Approximate values from a learned model for real and hypothetical materials (not first-principles results):

compound & symmetry & method & mean ε2 over 800–2500 nm (interband only, no Drude term) \\
\hline
LaSn7Te2 & I4/mmm & ML-DFT (r2SCAN) & 50.8 \\
Pd$_4$Bi & #87 & ML-DFT (r2SCAN) & 39.7 \\
IrGa3 & P63/mmc & ML-DFT (r2SCAN) & 16.2 \\
Ti$_4$Ni$_3$(ScN)$_2$Sc & #12 & ML-DFT (r2SCAN) & 35.3 \\
PtIBi & F-43m & ML-DFT (r2SCAN) & 15.6 \\
Nb$_2$W$_3$Mo$_2$ & #166 & ML-DFT (r2SCAN) & 39.7 \\
La$_4$NiTeSe$_2$ & #10 & ML-r²SCAN+rVV10 & 19.5 \\
Sr$_7$Al$_3$Ag$_8$Sn$_2$Au$_{12}$ & #129 & ML-DFT (r2SCAN) & 42.4 \\